Predictions of a model fitted to DFT for known or invented materials.

Within ML-r2SCAN with hybrid band edges, Pr0.8N0.2O1.5 deposited on gallium arsenide (remark: a learned potential made the glass; this method failed a lab check; 4f levels left out) is found to have a conduction band discontinuity (barrier for electrons) of 1.7 eV. A neutral nitrogen monovacancy (VN) in PtKN [P4_2/mmc] (N-rich) was studied in ML-r²SCAN, where its defect formation energy equals 2.8 eV. Cu4Y3Ge4 [Immm] was studied in ML-r²SCAN, where its room-temperature resistivity equals 21 μΩ·cm. Within ML-r2SCAN+rVV10, the (10-11) surface of Ta4MnSe8 [P6_3/mmc] is found to have a surface energy σ of 1.0 J/m^2. Within ML-HSE, AuCoO2 [P6_3/mmc] is found to have an estimated bandgap energy of 1.5 eV. Within ML-r²SCAN, a dilute Mo solute in Pt [Fm-3m] is found to have an enthalpy of solution from the pure element of -1.8 eV. Within ML-r2SCAN+rVV10, amorphous H-Ni (43 at.% Ni, balance H, density 1.821 g/cm³) (remark: a learned potential made the glass) is found to have an energy of formation from the elements of 0.1 eV atom⁻¹. Within ML-r2SCAN+rVV10, a neutral zinc monovacancy (VZn) in Ga2ZnTe4 [I-4] (Zn-rich) is found to have a defect formation energy of 2.2 eV.